# Neural-network predictions for known or invented materials

ML-r2SCAN+D3 run on amorphous gallium-scandium-selenium-sulfur (7 at.% Ga, 7 at.% Sc, 27 at.% Se and 59 at.% S) (remark: a learned potential made the glass) finished: estimated gap without tail states = 1.6 eV